tetragonal Ca1 Ga3 Mn1 Sc1 Si1 in I-4m2 by ML-r2SCAN meta-GGA -> v_t 3.14 km/s
CH3O4GeZn in R-3 by ML-r2SCAN+rVV10 -> v_t 2.39 km/s
orthorhombic Be2 O7 Ta2 in Imma by ML-r2SCAN meta-GGA -> v_t 4.05 km/s
Ag2MgZr2Ga14 in C2/m by ML-r2SCAN meta-GGA -> v_t 2.18 km/s
tetragonal Ag8 Ba4 Mg4 Ru1 V3 in P-4m2 by ML-r2SCAN meta-GGA -> v_t 1.68 km/s
tetragonal Al5 Ca2 Ga2 in P4/mmm by ML-r2SCAN meta-GGA -> v_t 3.54 km/s
rhombohedral C3 Ge1 N1 Th3 in R3m by ML-r2SCAN meta-GGA -> v_t 2.84 km/s
orthorhombic Al1 F3 in Cmcm by ML-r2SCAN meta-GGA -> v_t 4.51 km/s